However they are worded, all statements below give machine-learned estimates of the named method's results, not calculations or measurements. Some random noise has been added.

As for substitutional Ga on the Si site at the YAu/Si(110) interface (remark: an idealized interface), the solute segregation energy (energy with the dopant at its preferred interface site less that with it in the semiconductor) with estimated r2SCAN comes out at about -1.08 eV.
The table lists the estimated r2SCAN segregation energy for F at an interstitial site at the plane of contact between WNi4 and Si(111) (remark: an idealized interface) as -1.5 eV.
The value we adopt for the estimated r2SCAN dopant segregation energy of the Re/Ge(110) heterointerface hosting a single H interstitial (remark: an idealized interface) is about -1.43 eV.
Within estimated r2SCAN, the bulk-to-interface transfer energy (dopant energy at the best interface site minus that in the semiconductor) for one Zr atom in an interstitial position in the interfacial region of amorphous Tm0.7Al0.3O0.91N0.39/SiGe3(001) (remark: an idealized interface; a learned potential made the glass) comes to -6.8 eV.
Within estimated r2SCAN, the energy of segregation (dopant at the optimal interface site minus dopant in the semiconductor) for Bi on a host lattice site where ScZn12 meets Si(111) (remark: an idealized interface) comes to about -0.90 eV.
The predicted segregation energy per atom (most stable interface position minus a position inside the semiconductor) for an interstitial Au atom at the Si(001) face beneath a layer of LaGe (remark: an idealized interface), using estimated r2SCAN, is about -2.52 eV.
Checked the estimated r2SCAN interfacial segregation energy for As on the Ge sublattice at the junction of amorphous La2O3 and Ge(001) (remark: an idealized interface; a learned potential made the glass) and got -1.07 eV.
The estimated r2SCAN prediction for the dopant segregation energy (best interface site relative to the semiconductor interior, negative if the interface is preferred) of Bi substituting for Si at the interface that Si(111) forms with TaB2 (remark: an idealized interface) is about -1.1 eV.
